{"compound": "Sn₃WO₆", "space_group": "R3", "system": "(101̄1) surface", "method": "ML-r²SCAN", "ionisation energy [eV]": 5.39}
{"compound": "Zn₃GeTeSeS₅", "space_group": "P1̄", "system": "(010) surface", "method": "ML-r2SCAN+rVV10", "ionisation energy [eV]": 5.62}
{"compound": "Li4BaN2", "space_group": "R-3m", "system": "(0001) surface", "method": "ML-r2SCAN+rVV10", "ionisation energy [eV]": 2.15}
{"compound": "Ba₃Zn₃HfSn₅O₁₈", "space_group": "P2₁/m", "system": "(100) surface", "method": "ML-r²SCAN", "ionisation energy [eV]": 5.06}
{"compound": "Rb₃Li₉ZnPo₆Te₂", "space_group": "C2/m", "system": "(001) surface", "method": "ML-r2SCAN+rVV10", "ionisation energy [eV]": 3.07}
{"compound": "Sr₂Ta₂O₇", "space_group": "R3̄m", "system": "(0001) surface", "method": "ML-r²SCAN", "ionisation energy [eV]": 5.39}
{"compound": "GeSi3C4", "space_group": "I-42m", "system": "(101) surface", "method": "ML-r2SCAN+rVV10", "ionisation energy [eV]": 5.32}
{"compound": "TlPbI₂Cl", "space_group": "Cmcm", "system": "(131) surface", "method": "ML-r2SCAN+rVV10", "ionisation energy [eV]": 6.23}
{"compound": "Fr₂LiBiO₃", "space_group": "P2₁3", "system": "(110) surface", "method": "ML-r²SCAN", "ionisation energy [eV]": 3.93}
{"compound": "Ca₃Mn₂O₆", "space_group": "I4/mmm", "system": "(314) surface", "method": "ML-r2SCAN+U", "ionisation energy [eV]": 3.89}
{"compound": "Rb2KAlF6", "space_group": "Fm-3m", "system": "(110) surface", "method": "ML-r²SCAN", "ionisation energy [eV]": 7.53}
{"compound": "HgCo₂Se₄", "space_group": "I4̄", "system": "(301) surface", "method": "ML-r2SCAN+rVV10", "ionisation energy [eV]": 5.49}